NbH2 deposited on AlN (000-1) / ML-r2SCAN with HSE06 band edges (remark: this method failed a lab check) / Schottky barrier height for electrons: 3.3 eV
TaRh3 deposited on Si (110) / ML-r2SCAN with HSE06 band edges (remark: this method failed a lab check) / Schottky barrier height for electrons: 0.6 eV
CaSi on AlN(0001) / ML-r2SCAN with HSE06 band edges (remark: this method failed a lab check) / Schottky barrier height for electrons: 1.6 eV
PtSn2 deposited on O-terminated diamond (100) / ML-r2SCAN with HSE06 band edges (remark: this method failed a lab check) / Schottky barrier height for electrons: 3.1 eV
ZrRu deposited on ZnS (001) / ML-r2SCAN with HSE06 band edges (remark: this method failed a lab check) / Schottky barrier height for electrons: 0.9 eV
Ta3Au deposited on GaAs (100) / ML-r2SCAN with HSE06 band edges (remark: this method failed a lab check) / Schottky barrier height for electrons: 0.6 eV
ZrPt3 deposited on c-BN (001) / ML-r2SCAN with HSE06 band edges (remark: this method failed a lab check) / Schottky barrier height for electrons: 3.6 eV
Hf5Ge3 deposited on InGaP2 (001) / ML-r2SCAN with HSE06 band edges (remark: this method failed a lab check) / Schottky barrier height for electrons: 0.8 eV
ErGa2 deposited on AlSb (110) / ML-r2SCAN with HSE06 band edges (remark: this method failed a lab check; 4f levels left out) / Schottky barrier height for electrons: 0.8 eV
V3Ge on β-Ga2O3(001) / ML-r2SCAN with HSE06 band edges (remark: this method failed a lab check) / Schottky barrier height for electrons: 0.1 eV
ScAg deposited on diamond (100) / ML-r2SCAN with HSE06 band edges (remark: this method failed a lab check) / Schottky barrier height for electrons: 4.2 eV
Ca5Si3 deposited on AlAs (110) / ML-r2SCAN with HSE06 band edges (remark: this method failed a lab check) / Schottky barrier height for electrons: 0.8 eV
HfPt3 deposited on 4H-SiC (0001) / ML-r2SCAN with HSE06 band edges (remark: this method failed a lab check) / Schottky barrier height for electrons: 1.7 eV
CaGe deposited on GaAs (110) / ML-r2SCAN with HSE06 band edges (remark: this method failed a lab check) / Schottky barrier height for electrons: 0.5 eV
YGa6 on SiGe(001) / ML-r2SCAN with HSE06 band edges (remark: this method failed a lab check) / Schottky barrier height for electrons: 0.4 eV
CuS2 on AlN(0001) / ML-r2SCAN with HSE06 band edges (remark: this method failed a lab check) / Schottky barrier height for electrons: 2.6 eV
Hf5Ga3 deposited on AlGaN2 (0001) / ML-r2SCAN with HSE06 band edges (remark: this method failed a lab check) / Schottky barrier height for electrons: 0.7 eV
OsO2 deposited on α-Ga2O3 (0001) / ML-r2SCAN with HSE06 band edges (remark: this method failed a lab check) / Schottky barrier height for electrons: 2.4 eV
PdGa5 deposited on Si (111) / ML-r2SCAN with HSE06 band edges (remark: this method failed a lab check) / Schottky barrier height for electrons: 0.7 eV
NiAs deposited on 6H-SiC (000-1) / ML-r2SCAN with HSE06 band edges (remark: this method failed a lab check) / Schottky barrier height for electrons: 1.2 eV
IrGa deposited on BAs (001) / ML-r2SCAN with HSE06 band edges (remark: this method failed a lab check) / Schottky barrier height for electrons: 1.4 eV
PtAl2 deposited on InAlAs2 (001) / ML-r2SCAN with HSE06 band edges (remark: this method failed a lab check) / Schottky barrier height for electrons: 0.6 eV
NbB2 deposited on β-Ga2O3 (001) / ML-r2SCAN with HSE06 band edges (remark: this method failed a lab check) / Schottky barrier height for electrons: 0.3 eV
OsO2 on GaP(001) / ML-r2SCAN with HSE06 band edges (remark: this method failed a lab check) / Schottky barrier height for electrons: 1.2 eV
Hf2Ni on GaN(0001) / ML-r2SCAN with HSE06 band edges (remark: this method failed a lab check) / Schottky barrier height for electrons: 0.7 eV
Li on ZnO(0001) / ML-r2SCAN with HSE06 band edges (remark: this method failed a lab check) / Schottky barrier height for electrons: -0.4 eV
CoPt deposited on diamond (100) / ML-r2SCAN with HSE06 band edges (remark: this method failed a lab check) / Schottky barrier height for electrons: 4.4 eV
Gd3Si5 deposited on AlGaN2 (10-10) / ML-r2SCAN with HSE06 band edges (remark: this method failed a lab check; 4f levels left out) / Schottky barrier height for electrons: 1.6 eV
PtZn on Si(110), with segregated Pt / ML-r2SCAN with HSE06 band edges (remark: this method failed a lab check) / Schottky barrier height for electrons: 0.7 eV
HfMo2 deposited on β-Ga2O3 (001) / ML-r2SCAN with HSE06 band edges (remark: this method failed a lab check) / Schottky barrier height for electrons: 0.1 eV
PtPb4 deposited on c-BN (110) / ML-r2SCAN with HSE06 band edges (remark: this method failed a lab check) / Schottky barrier height for electrons: 2.1 eV
LaIr2 deposited on Ge (110) / ML-r2SCAN with HSE06 band edges (remark: this method failed a lab check) / Schottky barrier height for electrons: 0.6 eV